Surrogate-model predictions

Compound, Functional, Remark, Work per unit area to separate the interface into two free surfaces [J/m²]
LiGa(111)/TmTl(111) interface, estimated r2SCAN+rVV10, -, 1.53
Cr3C(001)/CsN3(100) interface, estimated r2SCAN+rVV10, this method failed a lab check: work of separation, 1.18
Mo2GaC(0001)/V2GaC(0001) interface, estimated r2SCAN+rVV10, -, 6.47
I4/m Nb5Te4(100) on Ama2 Sr2GeSe4(100), estimated r2SCAN+rVV10, this method failed a lab check: work of separation, 0.55
Fd-3m YIr2(100) on P6/mmm ScB2(0001), estimated r2SCAN+rVV10, -, 4.98
Ca2SnO4(010)/MgAl2Se4(0001) interface, estimated r2SCAN+rVV10, -, 0.34
SrHg(110)/BaTi2O5(001) interface, estimated r2SCAN+rVV10, this method failed a lab check: work of separation, 0.98
NbB2(0001)/NaInS2(10-14) interface, estimated r2SCAN+rVV10, this method failed a lab check: work of separation, 2.46
P6/mmm YCu5(0001) on I41/amd Sn(110), estimated r2SCAN+rVV10, -, 2.33
LaInO3(001)/Ba3V2O8(01-12) interface, estimated r2SCAN+rVV10, -, 1.2
MgAg(110)/LuPd(111) interface, estimated r2SCAN+rVV10, -, 2.15
I4/mmm SrGa4(112) on Pm-3m RbCaF3(100), estimated r2SCAN+rVV10, this method failed a lab check: work of separation, 0.64